Surrogate-model predictions

compound & functional & remark & work of separation [J/m^2] \\
\hline
I4/mcm Zr$_2$Ni(211)/Pm$\bar{3}$m Ni$_3$Si(110) interface & ML-predicted r²SCAN+rVV10 & - & 4.8 \\
P6$_3$/mmc Zr$_3$Al$_3$C$_5$(0001)/I4/mmm In(101) interface & ML-predicted r²SCAN+rVV10 & - & 1.8 \\
Pnnm CuSe$_2$(101)/I$\bar{4}$2d CuGaS$_2$(110) interface & ML-predicted r²SCAN+rVV10 & this method failed a lab check: work of separation & 0.4 \\
Pm-3m LaSn3(100) on P63/m Ti3Se4(10-10) & ML-predicted r²SCAN+rVV10 & - & 1.3 \\
P4/mmm SrNb$_4$O$_6$(001)/R$\bar{3}$m NaInSe$_2$(10$\bar{1}$4) interface & ML-predicted r²SCAN+rVV10 & this method failed a lab check: work of separation & 1.2 \\
R$\bar{3}$m MoB$_2$(10$\bar{1}$1)/P6/mmm TiB$_2$(10$\bar{1}$1) interface & ML-predicted r²SCAN+rVV10 & - & 4.6 \\
P3$_1$21 GaPO$_4$(10$\bar{1}$0)/Pbcn MgNb$_2$O$_6$(100) interface & ML-predicted r²SCAN+rVV10 & - & 0.6 \\
Fm$\bar{3}$m Cu(110)/Pa$\bar{3}$ ZnSe$_2$(110) interface & ML-predicted r²SCAN+rVV10 & this method failed a lab check: work of separation & 1.9 \\
P2/c ScNbO4(010) on I4/mmm OsAl2(001) & ML-predicted r²SCAN+rVV10 & - & 1.8 \\
I4/mmm MoSi$_2$(001)/P2$_1$/c Ag$_2$SiS$_3$(001) interface & ML-predicted r²SCAN+rVV10 & this method failed a lab check: work of separation & 1.1 \\
Pm$\bar{3}$n Mo$_3$Ga(100)/Fm$\bar{3}$m NbC(100) interface & ML-predicted r²SCAN+rVV10 & - & 3 \\
Fd$\bar{3}$m LaPt$_2$(111)/Fm$\bar{3}$m PaAs(100) interface & ML-predicted r²SCAN+rVV10 & - & 2.4 \\
P6$_2$22 NbGe$_2$(0001)/Fm$\bar{3}$m MgS(100) interface & ML-predicted r²SCAN+rVV10 & this method failed a lab check: work of separation & 0.7 \\
Fm-3m AgBr(111) on P21/m In6S7(101) & ML-predicted r²SCAN+rVV10 & - & 0.6 \\
Fm$\bar{3}$m ScS(100)/I4$_1$/a CaZnF$_4$(001) interface & ML-predicted r²SCAN+rVV10 & this method failed a lab check: work of separation & 1.2 \\
Fd$\bar{3}$m TiW(111) [bcc (111)]/Pm$\bar{3}$m TmTl(111) interface & ML-predicted r²SCAN+rVV10 & - & 3.1 \\
Fm$\bar{3}$m YSe(100)/I4/mmm SnF$_4$(001) interface & ML-predicted r²SCAN+rVV10 & this method failed a lab check: work of separation & 4.4 \\
Fm$\bar{3}$m TiN(100)/I4/m Ti$_4$O$_5$(001) interface & ML-predicted r²SCAN+rVV10 & - & 1.6 \\
Pnma Ni$_2$Ge(001)/P6$_3$/mmc Na$_3$Sb(0001) interface & ML-predicted r²SCAN+rVV10 & this method failed a lab check: work of separation & 1.3 \\
Zn(0001) bonded to Y-ended YB$_2$(11$\bar{2}$1) (aluminium diboride type) & ML-predicted r²SCAN+rVV10 & this method has passed no lab check, and failed one on pairs that react & 1.8 \\
P4/mmm FeNi(100) on I41/amd Mo2N(001) & ML-predicted r²SCAN+rVV10 & - & 3.6 \\
P$\bar{6}$2m Pd$_2$Ge(10$\bar{1}$0)/I$\bar{4}$2d MgGeP$_2$(110) interface & ML-predicted r²SCAN+rVV10 & this method failed a lab check: work of separation & 1.9 \\
P4/mmm MnGa(001)/P4$_2$/mnm GeO$_2$(100) interface & ML-predicted r²SCAN+rVV10 & this method failed a lab check: work of separation & 2.9 \\
Fm$\bar{3}$m Pd(110)/P6$_3$/mmc WSe$_2$(0001) interface & ML-predicted r²SCAN+rVV10 & this method failed a lab check: work of separation & 1.4 \\